These calculated values have been blurred a little, so none is exact

Within approximate hybrid DFT (HSE06), an indium–fluorine defect pair (In<sub>Si</sub>–F<sub>i</sub>) in c-silicon is found to have a complex binding energy for Fermi level in the middle of the gap (positive means attraction) of 0.94 eV.

Within approximate hybrid DFT (HSE06), a carbon–strontium defect pair (C<sub>O</sub>–Sr<sub>Hf</sub>) in monoclinic hafnium oxide (space group P2<sub>1</sub>/c) is found to have a complex binding energy for C<sub>O</sub><sup>4+</sup> + Sr<sub>Hf</sub><sup>2-</sup> ⇌ (C<sub>O</sub>-Sr<sub>Hf</sub>)<sup>2+</sup> (positive means attraction) of 2.64 eV.